Learned estimates of DFT results for materials that may not exist

## C18H22I2O4 [P-1, no. 2]
ML-HSE06 results
estimated VBM–CBM gap: 4.3 eV

## film of AgMg(110) on TiO2-terminated SrTiO3(001) (cubic perovskite type)
ML-r2SCAN+rVV10 results
remark: this method failed a lab check
ideal work of separation: 1.4 J/m^2